Estimated by a model fitted to DFT

SiC, +2 state of Ni on interstitial sites, 3C | ML-predicted r2SCAN | kinetic barrier to long-range diffusion: 2.74 eV
ferroelectric orthorhombic HfO2, one As atom in place of a host O atom in the first coordination shell of Sc at a site normally held by Hf | surrogate HSE06 | neutral-state association energy: 2.33 eV